tetragonal TiAl(001)/pyrite-type PtAs2(110)
functional: ML-r2SCAN+rVV10 with HSE06 band edges
remark: this method failed a lab check
hole barrier: 0.44 eV

Pm-3m Sc3InN(110) on I4/mmm K2UO4(001)
functional: ML-r2SCAN+rVV10 with HSE06 band edges
remark: this method failed a lab check
hole barrier: 2.96 eV

P21/c MoO2(10-1) on I4/mmm Sr2ZnN2(001)
functional: ML-r2SCAN+rVV10 with HSE06 band edges
remark: this method failed a lab check
hole barrier: 0.36 eV

trigonal SiTe2(0001)/tetragonal BaCu2O2(001)
functional: ML-r2SCAN+rVV10 with HSE06 band edges
remark: this method failed a lab check
hole barrier: 0.84 eV

monoclinic Co2Al9(001)/tetragonal InGaP2(100) [zincblende (110)]
functional: ML-r2SCAN+rVV10 with HSE06 band edges
remark: this method failed a lab check
hole barrier: 0.87 eV

P6/mmm LaGa2(10-12) on R-3m YOF(0001)
functional: ML-r2SCAN+rVV10 with HSE06 band edges
remark: this method failed a lab check
hole barrier: 5.24 eV

cubic Ir(111)/tetragonal Rb2HgO2(001)
functional: ML-r2SCAN+rVV10 with HSE06 band edges
remark: this method failed a lab check
hole barrier: 0.71 eV

cubic LaS(100)/orthorhombic Si2N2O(110)
functional: ML-r2SCAN+rVV10 with HSE06 band edges
remark: this method failed a lab check
hole barrier: 3.53 eV

fluorite-type PrH2(111)/tetragonal AgInSe2(101)
functional: ML-r2SCAN+rVV10 with HSE06 band edges
remark: this method failed a lab check; 4f levels left out
hole barrier: 1.08 eV

Pnma PdSi(011) on P42/nmc ZrO2(101)
functional: ML-r2SCAN+rVV10 with HSE06 band edges
remark: this method failed a lab check
hole barrier: 4.22 eV

MAX-phase Ti2AlN(10-10)/cubic CdS(100)
functional: ML-r2SCAN+rVV10 with HSE06 band edges
remark: this method failed a lab check
hole barrier: 1.74 eV

cubic NbN(100)/hexagonal Si3N4(0001)
functional: ML-r2SCAN+rVV10 with HSE06 band edges
remark: this method failed a lab check
hole barrier: 1.89 eV

Pm-3m YPd3(110) on F-43m InSb(110)
functional: ML-r2SCAN+rVV10 with HSE06 band edges
remark: this method failed a lab check
hole barrier: 0.20 eV

hexagonal Zn(0001)/cubic IrP3(100)
functional: ML-r2SCAN+rVV10 with HSE06 band edges
remark: this method failed a lab check
hole barrier: -0.30 eV

P6/mmm VB2(10-11) on R-3m YOF(0001)
functional: ML-r2SCAN+rVV10 with HSE06 band edges
remark: this method failed a lab check
hole barrier: 3.55 eV

fcc Pd(100)/rhombohedral RbSmSe2(10-14)
functional: ML-r2SCAN+rVV10 with HSE06 band edges
remark: this method failed a lab check; 4f levels left out
hole barrier: 1.56 eV

hexagonal Pd2Si(0001)/cubic ZrO2(111)
functional: ML-r2SCAN+rVV10 with HSE06 band edges
remark: this method failed a lab check
hole barrier: 3.82 eV

cubic V3Si(110)/cubic CaF2(111)
functional: ML-r2SCAN+rVV10 with HSE06 band edges
remark: this method failed a lab check
hole barrier: 7.04 eV

orthorhombic Pd3Te2(110)/cubic RuSi(100)
functional: ML-r2SCAN+rVV10 with HSE06 band edges
remark: this method failed a lab check
hole barrier: 0.25 eV

TiSi2(010) [Cmcm]/rhombohedral Te4O9(0001)
functional: ML-r2SCAN+rVV10 with HSE06 band edges
remark: this method failed a lab check
hole barrier: 3.01 eV

tetragonal Mn2Au(001)/C-type Ho2O3(110)
functional: ML-r2SCAN+rVV10 with HSE06 band edges
remark: this method failed a lab check; 4f levels left out
hole barrier: 4.09 eV

tetragonal WSi2(110)/tetragonal BaCu2O2(100)
functional: ML-r2SCAN+rVV10 with HSE06 band edges
remark: this method failed a lab check
hole barrier: 1.62 eV

bcc Mo(110)/orthorhombic Rb2P3(111)
functional: ML-r2SCAN+rVV10 with HSE06 band edges
remark: this method failed a lab check
hole barrier: 0.63 eV

hexagonal LaGa2(0001)/orthorhombic SnS(100)
functional: ML-r2SCAN+rVV10 with HSE06 band edges
remark: this method failed a lab check
hole barrier: 1.09 eV